# Learned estimates of DFT results for known or invented materials

monoclinic Cu₆AgSb₆ in C2/m by ML-r²SCAN+rVV10 → elastic constant (C12) 65 GPa
monoclinic C₄H₁₂F₁₀N₂Pu₂ in P2₁/c by ML-r²SCAN+rVV10 → elastic constant (C12) 33 GPa